compound	symmetry	system	theory	remark	result
Ba3Sc2P4	C2/c, No. 15	P vacancy, under the most favorable growth conditions for the defect	ML-r2SCAN with HSE06 band edges	further charges may be stable	formation energy (EF = Eg/2) 0.8 eV
BaZn2O3	Cmc2_1, No. 36	Fe at the Zn position	an ML model of the study of a defect (r2SCAN, against HSE06's band edges)	further charges may be stable	ΔEf of the defect at midgap under optimal growth conditions for its formation -0.4 eV
Be5Se4S	Immm, No. 71	Co at the Be position, under the most favorable growth conditions for the defect	ML-r2SCAN with HSE06 band edges	further charges may be stable	formation energy (EF = Eg/2) 0.4 eV
gamma-Sr2GeSe4	-	Sb at the Ge position, under the most favorable growth conditions for the defect	ML-r2SCAN+rVV10 with HSE06 band edges	further charges may be stable	formation energy (EF = Eg/2) 0.9 eV
AuPS4	P-1, No. 2	Co at the S position, under the most favorable growth conditions for the defect	ML-r2SCAN+rVV10 with HSE06 band edges	further charges may be stable	formation energy (EF = Eg/2) 2.5 eV
C16H16N2O2S2	C2/c, No. 15	P at the C position, under the most favorable growth conditions for the defect	ML-r2SCAN with HSE06 band edges	further charges may be stable	formation energy (EF = Eg/2) 2.6 eV
Ba2Sr3As4	P2_1/c, No. 14	H in an interstitial position, under the most favorable growth conditions for the defect	ML-r2SCAN+rVV10 with HSE06 band edges	further charges may be stable	formation energy (EF = Eg/2) 0.7 eV
spinel ZnSc2S4	-	Zr at the Sc position, under the most favorable growth conditions for the defect	ML-r2SCAN with HSE06 band edges	further charges may be stable	formation energy (EF = Eg/2) -0.8 eV
CdInPS	R3m, No. 160	Au at the In position, under the most favorable growth conditions for the defect	ML-r2SCAN+rVV10 with HSE06 band edges	further charges may be stable	formation energy (EF = Eg/2) 2.4 eV
BeIn2TeSe3	P1, No. 1	F at the Te position, under the most favorable growth conditions for the defect	ML-r2SCAN+rVV10 with HSE06 band edges	further charges may be stable	formation energy (EF = Eg/2) 1.9 eV
Ga7AlAs8	F-43m, No. 216	antisite Ga on the Al sublattice, under the most favorable growth conditions for the defect	ML-r2SCAN with HSE06 band edges	further charges may be stable	formation energy (EF = Eg/2) -0.1 eV
MgBeSi2P4	I-4, No. 82	Mg vacancy, under the most favorable growth conditions for the defect	ML-r2SCAN with HSE06 band edges	further charges may be stable	formation energy (EF = Eg/2) 2.3 eV
CaFe2O4-type BaLa2O4	-	F at the O position, under the most favorable growth conditions for the defect	ML-r2SCAN with HSE06 band edges	further charges may be stable	formation energy (EF = Eg/2) -1.2 eV
GaAlSb2	R3m	Ca on Ga's site	an ML model of the study of a defect (r2SCAN, against HSE06's band edges)	further charges may be stable	ΔEf of the defect at midgap under optimal growth conditions for its formation 1.9 eV
Ba5Y8Mn4O21	I4/m	O vacancy, in the growth that favours it most	ML-r2SCAN with HSE06 band edges	further charges may be stable	formation energy (EF = Eg/2) 1.7 eV
IrPTe	Pbca, No. 61	Ge at the P position, under the most favorable growth conditions for the defect	ML-r2SCAN with HSE06 band edges	further charges may be stable	formation energy (EF = Eg/2) 0.3 eV
CdGeP2	I-42d, No. 122	H in an interstitial position, under the most favorable growth conditions for the defect	ML-r2SCAN with HSE06 band edges	further charges may be stable	formation energy (EF = Eg/2) 1.5 eV
chalcopyrite AgGaTe2	-	Ga vacancy, under the most favorable growth conditions for the defect	ML-r2SCAN+rVV10 with HSE06 band edges	further charges may be stable	formation energy (EF = Eg/2) 1.1 eV
Ba3V2O2(PO4)4	P-1, No. 2	F at the O position, under the most favorable growth conditions for the defect	ML-r2SCAN with HSE06 band edges	further charges may be stable	formation energy (EF = Eg/2) -0.4 eV
CuAs2	I4_122, No. 98	Ga at the As position, under the most favorable growth conditions for the defect	ML-r2SCAN+rVV10 with HSE06 band edges	further charges may be stable	formation energy (EF = Eg/2) 1.1 eV
InGa7O12	P-1, No. 2	Mg at the Ga position, under the most favorable growth conditions for the defect	ML-r2SCAN with HSE06 band edges	further charges may be stable	formation energy (EF = Eg/2) 1.2 eV
Ba2GeSb4S10	P4_2/mbc, No. 135	Al at the Ge position, under the most favorable growth conditions for the defect	ML-r2SCAN+rVV10 with HSE06 band edges	further charges may be stable	formation energy (EF = Eg/2) 0.1 eV
Sr2InNbS6	P2_1/c, No. 14	La at the Sr position, under the most favorable growth conditions for the defect	ML-r2SCAN with HSE06 band edges	further charges may be stable	formation energy (EF = Eg/2) -0.6 eV
Y2OSeF2	R-3m	F on Se's site, in the growth that favours it most	ML-r2SCAN with HSE06 band edges	further charges may be stable	formation energy (EF = Eg/2) 0.3 eV
Zn2TeSe	I-42d	Fe on Zn's site, in the growth that favours it most	ML-r2SCAN+rVV10 with HSE06 band edges	further charges may be stable	formation energy (EF = Eg/2) 0.4 eV
BaSi2Sn8S14	P4_2, No. 77	Bi at the Si position, under the most favorable growth conditions for the defect	ML-r2SCAN with HSE06 band edges	further charges may be stable	formation energy (EF = Eg/2) 1.1 eV
In6MoO12	R-3, No. 148	Y at the In position	an ML model of the study of a defect (r2SCAN, against HSE06's band edges)	further charges may be stable	ΔEf of the defect at midgap under optimal growth conditions for its formation 0.4 eV
NaAsS2	C2/c	interstitial S, in the growth that favours it most	ML-r2SCAN with HSE06 band edges	further charges may be stable	formation energy (EF = Eg/2) 0.8 eV
MgZn7O8	Cm, No. 8	Co at the Mg position, under the most favorable growth conditions for the defect	ML-r2SCAN with HSE06 band edges	further charges may be stable	formation energy (EF = Eg/2) 0.0 eV
TiS2	P-3m1, No. 164	Ti interstitial, under the most favorable growth conditions for the defect	ML-r2SCAN+rVV10 with HSE06 band edges	further charges may be stable	formation energy (EF = Eg/2) -0.5 eV
Bi(HSeO3)(SeO3)	Cc, No. 9	Pr at the Bi position, under the most favorable growth conditions for the defect	ML-r2SCAN+rVV10 with HSE06 band edges	further charges may be stable	formation energy (EF = Eg/2) 0.2 eV
ScInTe3	Cmc2_1, No. 36	Pr at the In position, under the most favorable growth conditions for the defect	ML-r2SCAN+rVV10 with HSE06 band edges	further charges may be stable	formation energy (EF = Eg/2) 1.2 eV